Surrogate-model predictions

compound; theory; remark; work of separation [J/m²]
film of trigonal Ti₆O (0001) on orthorhombic InOF (100); ML-r2SCAN+rVV10; this method failed a lab check: work of separation; 4.29
Im-3m K(100) on F-43m BeS(100); ML-r2SCAN+rVV10; this method failed a lab check: work of separation; 0.94
Pm-3m VTc(100) on Im-3m Ra(110); ML-r2SCAN+rVV10; -; 1.81
Fm-3m AcH2(110) on R-3m Ti8C5(0001); ML-r2SCAN+rVV10; -; 1.76
film of tetragonal AgYTe₂ (001) on monoclinic BiVO₄ (010); ML-r2SCAN+rVV10; -; 0.95
film of rhombohedral NaErS₂ (101̄4) on cubic InP (110); ML-r2SCAN+rVV10; -; 0.56
film of hexagonal Sm (0001) on rhombohedral RbLuSe₂ (112̄0); ML-r2SCAN+rVV10; this method failed a lab check: work of separation; 1.14
film of cubic Rb₂PtCl₆ (110) on cubic AlAs (110); ML-r2SCAN+rVV10; -; 0.44
film of monoclinic TaSb₂ (101̄) on cubic LaRh₂ (100); ML-r2SCAN+rVV10; -; 2.56
film of tetragonal NbAs (001) on cubic LaPt₂ (100); ML-r2SCAN+rVV10; -; 3.28
film of orthorhombic LaFeO₃ (110) on cubic AlP (110); ML-r2SCAN+rVV10; -; 1.72
film of trigonal Nd₂O₂Se (011̄1) on rhombohedral RbDyS₂ (101̄1); ML-r2SCAN+rVV10; -; 0.88